Estimated by a model fitted to DFT

compound & functional & remark & ideal work of separation (W$_{sep}$) [J/m^2] \\
\hline
cubic YIr$_{2}$(100)/face-centered cubic Au(100) interface & surrogate r²SCAN+rVV10 & - & 3.39 \\
orthorhombic Pd$_{2}$B(010)/cubic YPd$_{3}$(111) interface & surrogate r²SCAN+rVV10 & - & 2.79 \\
Pbcn Mo2C(010) on Pnma TlAgTe(100) & surrogate r²SCAN+rVV10 & this method failed a lab check: work of separation & 1.78 \\
orthorhombic YGe(001)/orthorhombic Ag$_{5}$SbS$_{4}$(010) interface & surrogate r²SCAN+rVV10 & this method failed a lab check: work of separation & 1.69 \\